Estimated by a model fitted to DFT

estimated HSE06 run on monoclinic HfO2 (P21/c), nearest-neighbour pair of the Fe-on-Hf substitution and the V_Hf defect finished: stabilization energy of the pair in Fe_Hf(-1) + v_Hf(-4) → Fe_Hf–v_Hf(-5) = -0.57 eV